Rough figures, taken from calculations and perturbed at random

Calculations on a silicon–aluminum defect pair (Si(C)–Al(Si)) in 4H-silicon carbide (P63mc, hexagonal) with approximate HSE06 yield an E(-1/0) - E_VBM of 1.66 eV.